## Nb5AsS9 [No. 160]
ML-DFT-LDA results
modulus of rigidity: 31 GPa

## cesium lanthanum double tungstate (CsLaW2O8) [No. 164], oxygen self-interstitial
ML-HSE06 hybrid DFT results
remark: further charges may be stable
(−1/0) defect level above the top of the valence band: 3.4 eV

## Cu(001) bonded to SrMoO4(001)
ML-r2SCAN+rVV10 with HSE06 band edges results
Schottky barrier Φ_n: 0.8 eV

## C9H24Al2N2 [P2/c]
ML-r2SCAN+rVV10 results
effective hole mass: 7 m_0

## Ni3IrB2 [C2/m]
ML-r2SCAN meta-GGA results
bulk modulus: 260 GPa

## glassy Te0.52Ge0.25As0.23
ML-r2SCAN+rVV10 results
remark: a learned potential made the glass
energy of formation: 0.1 eV/atom

## LaMg5Ni2 [Immm], Mg and La on each other's sites, charge: 0
ML-r2SCAN meta-GGA results
swap energy ΔE_swap for two nearby atoms: 1.2 eV

## Zn4In(010) surface [No. 63]
ML-r2SCAN meta-GGA results
workfunction: 4.2 eV

## BaGdO [No. 11]
ML-r2SCAN meta-GGA results
predicted band-gap energy: 0.0 eV

## Er2Pt on top of Cd2SeTe(001)
ML-r2SCAN with HSE06 band edges results
remark: this method failed a lab check; 4f levels left out
Schottky barrier Φ_n: -0.3 eV

## CuNbCl6 [No. 12]
ML-r2SCAN+rVV10 results
electron effective mass: 1.9 m_0

## ZnSrCaMoO6 [F-43m]
ML-r2SCAN meta-GGA results
electron effective mass: 1.9 m_0

## CuPd6Bi4Te4 [No. 156]
ML-r2SCAN meta-GGA results
ΔH_f: -0.3 eV/atom

## Sc26V15Co4Ag3Bi18 [No. 65]
ML-r2SCAN meta-GGA results
modulus of rigidity: 45 GPa

## LaCuSe2 [P21/c], C on Se's site
ML-r2SCAN with HSE06 band edges results
remark: further charges may be stable
(−1/0) defect level above the top of the valence band: 0.5 eV

## PdCoO2(0001) (R-3m)/KN3(112) (I4/mcm)
ML-r2SCAN+rVV10 results
remark: this method failed a lab check
interfacial work of separation: 1.3 J m-2

## cuprite cuprous oxide, magnesium at the copper position, under the most favorable growth conditions for the defect
ML-r2SCAN with HSE06 band edges results
remark: further charges may be stable
defect formation energy at mid-gap: 2.5 eV

## AgHgPS4 [I-4]
ML-r2SCAN+rVV10 results
modulus of rigidity: 14 GPa

## ScO2 [Pa-3]
ML-r2SCAN meta-GGA results
electronic contribution to the dielectric constant from r2SCAN: 4.4

## Pr3Ni7Sb9Te4 [No. 164]
ML-HSE06 hybrid DFT results
remark: 4f levels left out
predicted band-gap energy: 0.0 eV

## Hf3Cr on an amorphous ZrO2 substrate
ML-r2SCAN meta-GGA results
remark: a learned potential made the glass; this method failed a lab check
EWF: 3.7 eV

## PdCoO2(01-12) (R-3m) contact on NaO(10-10) (P-62m)
ML-r2SCAN+rVV10 with HSE06 band edges results
remark: this method failed a lab check
Schottky barrier Φ_n: 2.0 eV

## WCrSi4 [No. 181]
ML-r2SCAN meta-GGA results
effective hole mass: 0.7 m_0

## KRb2Cd2Br7 [No. 139]
ML-r2SCAN+rVV10 results
effective hole mass: 1.7 m_0

## CdZnBeSe3 [No. 20]
ML-HSE06 hybrid DFT results
predicted band-gap energy: 2.7 eV

## CoCr2O4(100) (Fd-3m) on BP(100) (F-43m), coincidence cell 2
ML-r2SCAN+rVV10 with HSE06 band edges results
valence band discontinuity ΔE_v (positive if higher in the film): -1.4 eV

## Pnma Ca2SiO4(100) on I-42d CuInSe2(110)
ML-r2SCAN+rVV10 with HSE06 band edges results
valence band discontinuity ΔE_v (positive if higher in the film): -2.3 eV

## BaRu2O6(100) surface [No. 136], from the bulk band edges
ML-r2SCAN meta-GGA results
ionisation energy: 5.6 eV

## Ir(111) (Fm-3m) contact on Bi12SiO20(110) (I23)
ML-r2SCAN+rVV10 with HSE06 band edges results
remark: this method failed a lab check
Schottky barrier Φ_n: 1.6 eV

## Pt2V3Ni2(100) surface [No. 12]
ML-r2SCAN meta-GGA results
workfunction: 4.5 eV

## YPdCd(100) surface [No. 62]
ML-r2SCAN meta-GGA results
workfunction: 3.0 eV

## Mg3Se2S [P63/mmc]
ML-GW (G0W0@r2SCAN) results
predicted band-gap energy: 4.1 eV